Learned estimates of DFT results (not first-principles results).

We ran ML-r²SCAN+rVV10 with HSE06 band edges on the Cr (110)/ML GaS contact (remark: this method failed a lab check) and found that its electron Schottky barrier is 0.86 eV.